Machine-learning estimates, not calculations

We ran ML-estimated r2SCAN+rVV10 on Im-3m Na(100) on R-3m RbHoSe2(10-11) (remark: this method failed a lab check: work of separation) and found that its separation work is 0.51 J/m^2.